These calculated values have been blurred a little, so none is exact

approximate HSE06 gives Li on Ga's site next to S on N's site in wurtzite GaN (P63mc) an E(1+/0) - E_VBM of 0.36 eV.

approximate HSE06 predicts that a defect pair of a N dopant on an O site and an Al dopant on a Si site in hafnon (hafnium silicate) (remark: Al_Si–N_O(+6) has rearranged away from the named sites; Al_Si–N_O(+6) may not be converged; Al_Si–N_O(+4) has rearranged away from the named sites) has an E(6+/4+) - E_VBM of 0.82 eV.